Sc2Cu2Hg7As6I6 in P-1 was studied in ML-r2SCAN+rVV10, where its hole mass equals 1.19 m_e.
Within ML-r2SCAN+U, (NH4)2AgVF6 in C2/m is found to have a hole mass of 8.2 m_e.
Ba2ZnTe3O12 in R-3m was studied in ML-r2SCAN, where its hole mass equals 2.99 m_e.
Rb3K3PbCl8 in R-3m was studied in ML-r2SCAN+rVV10, where its hole mass equals 9.5 m_e.